Properties predicted by machine learning for possibly hypothetical materials (not simulated directly).

We ran ML-r²SCAN+rVV10 on Sr5InS6 in C2/m and found that its effective hole mass is 9.1 m0.

When CsLi2AsS4 in I-42m is calculated with ML-r2SCAN meta-GGA, the effective hole mass is 1.98 m0.

We ran ML-r2SCAN meta-GGA on Co2MnSe4 in Fd-3m, cubic and found that its effective hole mass is 2.60 m0.

We ran ML-r2SCAN meta-GGA on TiPoO4 in Cmc21 and found that its effective hole mass is 2.23 m0.

When Cs4Cr4S7O in Pm, monoclinic is calculated with ML-r²SCAN+rVV10, the effective hole mass is 7.4 m0.

When CaGaI5 in C2/c, monoclinic is calculated with ML-r²SCAN+rVV10, the effective hole mass is 2.24 m0.

We ran ML-r2SCAN meta-GGA on Rb2HCl2F2 in Cmce and found that its effective hole mass is 7.2 m0.

We ran ML-r2SCAN meta-GGA on Li2S in Ama2, orthorhombic and found that its effective hole mass is 1.12 m0.

We ran ML-r2SCAN meta-GGA on MnNb2O6 in C2, monoclinic and found that its effective hole mass is 11.2 m0.

We ran ML-HSE06 hybrid DFT on Ba4Mg6O19 in I23, cubic and found that its effective hole mass is 4.5 m0.

We ran ML-r2SCAN meta-GGA on Be3ReH7 in P63/mmc and found that its effective hole mass is 2.52 m0.

We ran ML-r²SCAN+rVV10 on BeCl2 in P42/nmc, tetragonal and found that its effective hole mass is 1.98 m0.

We ran ML-r2SCAN meta-GGA on Sc2AlO5 in P21/c, monoclinic and found that its effective hole mass is 5.1 m0.

We ran ML-r2SCAN meta-GGA on CuAsO4 in P213 and found that its effective hole mass is 7.4 m0.

We ran ML-r²SCAN+rVV10 on Cs9Hf2Ag3S10 in R-3c, rhombohedral and found that its effective hole mass is 5.9 m0.

We ran ML-r2SCAN meta-GGA on K4Hf8V3As9O48 in R-3c, rhombohedral and found that its effective hole mass is 10.1 m0.